ML-r2SCAN+U+rVV10 predicts that CsV(SO4)2 (P-3) has a static dielectric constant of 6.7.